Estimated by a model fitted to DFT

Task: estimate the surrogate r²SCAN+rVV10 result for the polar orthorhombic hafnia-type HfO2(100)/Ga(010) interface (remark: this method failed a lab check: a work of adhesion's change between two substrates).
Answer: work of interfacial separation per unit area 0.92 J m⁻²

Task: estimate the surrogate r²SCAN+rVV10 result for R-3m RbTmO2(0001) on C2/c Lu2SiO5(10-1).
Answer: interface separation energy 0.4 J m⁻²

Task: estimate the surrogate r²SCAN+rVV10 result for I-43d Y2C3(100) on Fd-3m Ti2C(100).
Answer: interface separation energy 2.37 J m⁻²

Task: estimate the surrogate r²SCAN+rVV10 result for P63/mmc Sr(0001) on R-3m MoB2(10-11).
Answer: interface separation energy 2.71 J m⁻²

Q: What does surrogate r²SCAN+rVV10 give for Cmcm ScGe(010) on Cmc21 Sr2Nb2O7(010) (remark: this method failed a lab check: work of separation)?
A: The interface separation energy is 1.72 J m⁻².

Task: estimate the surrogate r²SCAN+rVV10 result for Pnma Pd3B(010) on Pm-3m ScRh3(111).
Answer: interface separation energy 3.19 J m⁻²

Task: estimate the surrogate r²SCAN+rVV10 result for C2/m TiO(001) on P213 RuSi(100) (remark: this method failed a lab check: work of separation).
Answer: interface separation energy 2.77 J m⁻²

Task: estimate the surrogate r²SCAN+rVV10 result for Fm-3m Pt(111) on Pm-3m KMgF3(110) (remark: this method failed a lab check: work of separation).
Answer: interface separation energy 0.57 J m⁻²

Task: estimate the surrogate r²SCAN+rVV10 result for Fd-3m LuIr2(100) on R-3m NaInSe2(10-14) (remark: this method failed a lab check: work of separation).
Answer: interface separation energy 1.51 J m⁻²

Q: What does surrogate r²SCAN+rVV10 give for I-42d CuAlTe2(110) on Fm-3m GeTe(110)?
A: The interface separation energy is 0.72 J m⁻².

Q: What does surrogate r²SCAN+rVV10 give for I-42m Cu2HgSiTe4(110) on F-43m LiAlSi(110)?
A: The interface separation energy is 0.91 J m⁻².

Q: What does surrogate r²SCAN+rVV10 give for Pnnm Zr2Se(100) on P21/m NbSe3(10-1)?
A: The interface separation energy is 1.65 J m⁻².

Q: What does surrogate r²SCAN+rVV10 give for Pm-3m Ti3AlN(110) on Fm-3m LaH2(110)?
A: The interface separation energy is 2.43 J m⁻².

Q: What does surrogate r²SCAN+rVV10 give for I4/mcm CuAl2(110) on P63/mmc Pm(0001)?
A: The interface separation energy is 2.67 J m⁻².

Task: estimate the surrogate r²SCAN+rVV10 result for P63/mmc K3As(0001) on P-3m1 MgBr2(0001).
Answer: interface separation energy 0.21 J m⁻²

Task: estimate the surrogate r²SCAN+rVV10 result for Pbam Ti9Se2(010) on P63/mmc Ti3Al(0001).
Answer: interface separation energy 3.09 J m⁻²

Q: What does surrogate r²SCAN+rVV10 give for P63/mmc Mg(10-10) on P63/mmc Ru(10-10)?
A: The interface separation energy is 3.33 J m⁻².

Task: estimate the surrogate r²SCAN+rVV10 result for P42/mnm SnO2(101) on C2/c SnNb2O6(100).
Answer: interface separation energy 0.87 J m⁻²

Task: estimate the surrogate r²SCAN+rVV10 result for Pnma TiB(101) on R-3m TlBiTe2(0001) (remark: this method failed a lab check: work of separation).
Answer: interface separation energy 2.28 J m⁻²

Q: What does surrogate r²SCAN+rVV10 give for Pm-3m YPd3(100) on I-42m Cu2HgGeS4(001) (remark: this method failed a lab check: work of separation)?
A: The interface separation energy is 2.44 J m⁻².

Q: What does surrogate r²SCAN+rVV10 give for Cmcm ScSi(010) on Cmc21 BaZnF4(110) (remark: this method failed a lab check: work of separation)?
A: The interface separation energy is 1.51 J m⁻².

Q: What does surrogate r²SCAN+rVV10 give for the MoO2(−101)/Sr(001) interface (remark: this method has passed no lab check, and failed one on pairs that react)?
A: The work of interfacial separation per unit area is 2.18 J m⁻².

Task: estimate the surrogate r²SCAN+rVV10 result for Pm-3m VIr3(100) on P-6m2 NbN(10-12).
Answer: interface separation energy 5.05 J m⁻²

Q: What does surrogate r²SCAN+rVV10 give for the KBr(001)/Na(110) interface (remark: this method failed a lab check: a work of adhesion's change between two substrates)?
A: The work of interfacial separation per unit area is 0.16 J m⁻².

Q: What does surrogate r²SCAN+rVV10 give for Amm2 BaTiO3(100) on P63cm GdInO3(10-10)?
A: The interface separation energy is 1.94 J m⁻².

Task: estimate the surrogate r²SCAN+rVV10 result for R-3m As(0001) on Cmcm YGe3(010).
Answer: interface separation energy 1.56 J m⁻²

Task: estimate the surrogate r²SCAN+rVV10 result for Cmcm ZrTe5(010) on P-3m1 NiTe2(0001).
Answer: interface separation energy 0.28 J m⁻²

Q: What does surrogate r²SCAN+rVV10 give for Fm-3m TiC(100) on F-43m ZnTe(100) (remark: this method failed a lab check: work of separation)?
A: The interface separation energy is 0.94 J m⁻².

Task: estimate the surrogate r²SCAN+rVV10 result for P63/mcm Zr5Al3C(10-11) on Fm-3m RbH(110) (remark: this method failed a lab check: work of separation).
Answer: interface separation energy 1.02 J m⁻²

Q: What does surrogate r²SCAN+rVV10 give for Pm-3m YAg(110) on R-3m B(11-20) (remark: this method failed a lab check: work of separation)?
A: The interface separation energy is 3.41 J m⁻².

Task: estimate the surrogate r²SCAN+rVV10 result for Im-3m Nb(110) on I-42d CuGaSe2(101) (remark: this method failed a lab check: work of separation).
Answer: interface separation energy 2.45 J m⁻²

Task: estimate the surrogate r²SCAN+rVV10 result for I4/mcm Co2B(211) on R-3m AgScO2(01-12) (remark: this method failed a lab check: work of separation).
Answer: interface separation energy 1.83 J m⁻²